- F4 Lu1 Te1 Y1 (P-62m): ML-GW (G0W0 from r2SCAN) estimated E_g^dir 3.4 eV
- NaRbMgTe2 (P3m1): ML-r²SCAN estimated E_g^dir 2.3 eV
- NH4Sb2HO4 (P21/c): ML-r2SCAN+rVV10 estimated E_g^dir 3.6 eV
- CsAu (I41md): ML-r²SCAN estimated E_g^dir 1.9 eV
- Ba1 C1 F2 O3 Y1 (P63/m): ML-HSE estimated E_g^dir 5.8 eV
- Hf1 S6 Sr1 Te1 (Cmcm): ML-GGA-PBEsol estimated E_g^dir 0.7 eV
- Cd2 Rb2 S1 Te2 (C2/m): ML-r2SCAN+rVV10 estimated E_g^dir 2.0 eV
- Sn3Bi2Pb3O15 (Fd-3m): ML-GW (G0W0 from r2SCAN) estimated E_g^dir 2.4 eV
- LaSc2N3 (P-3m1): ML-r²SCAN estimated E_g^dir 0.7 eV
- Cl2 I1 Pr1 (R-3m): ML-HSE (remark: 4f levels left out) estimated E_g^dir 4.4 eV
- Ge3SnTe4 (R3m): ML-HSE estimated E_g^dir 0.5 eV
- F6 Pb1 W1 (C2/m): ML-r2SCAN+U estimated E_g^dir 2.1 eV
- Cs3Te2Br3I4 (Imm2): ML-r2SCAN+rVV10 estimated E_g^dir 1.4 eV
- RbK5Ru2O9 (P21): ML-HSE estimated E_g^dir 2.4 eV
- Cu1 Hf4 O10 Sr1 (P4/ncc): ML-r2SCAN+U estimated E_g^dir 2.3 eV
- Li3CaReN3 (R-3): ML-r2SCANh estimated E_g^dir 2.0 eV